At the ML-r2SCAN meta-GGA level, Zn3PdRh3Ge (space group #160) shows a formation energy of -0.52 eV/atom. At the ML-r2SCAN meta-GGA level, YKAs2O7 (space group #14) shows a formation energy of -2.16 eV/atom. According to ML-r2SCAN+U, NdSrO3 (space group P21/m) has a formation energy of -3.07 eV/atom. At the ML-r2SCAN meta-GGA level, BaV2Pt3Al3 (space group P4/nmm) shows a formation energy of -0.78 eV/atom.